ML-r2SCAN+rVV10 with HSE06 band edges gives hexagonal MoTe₂(0001) covered by AlF₃(01-12) a valence-band edge of the film above that of the substrate of -7.25 eV.
ML-HSE06+SOC gives Zn0.375Cd0.625S/Al0.375Ga0.625As0.5P0.5 on Ge(110) (remark: this method failed a lab check) a conduction-band edge of the second layer above that of the first layer of 0.71 eV.
ML-r²SCAN predicts that neutral V_Nd in Nd₃Mn₈ [#229] (in the neodymium-rich limit) has an E_f of 2.43 eV.
ML-DD-RSH-CAM predicts that Sn_Sr in SrHf(ScO₃)₂ [#167] (remark: further charges may be stable) has a (0/-) defect level above the top of the valence band of 6.05 eV.
ML-r²SCAN predicts that Hf₂Al [#194] has an ωp of 4.00 eV.
ML-r2SCAN+rVV10 gives SnO(001) grown on CuFeO₂(01-12) (remark: this method failed a lab check) a work of separation of 0.58 J m⁻².
ML-r2SCAN+rVV10 with HSE06 band edges predicts that ML GeS supported on Pb(100) (remark: this method failed a lab check) has an n-type barrier height of 0.88 eV.
ML-HSE06 predicts that the MgLaON(111) surface [#225] (from the bulk band edges) has an IP of 3.22 eV.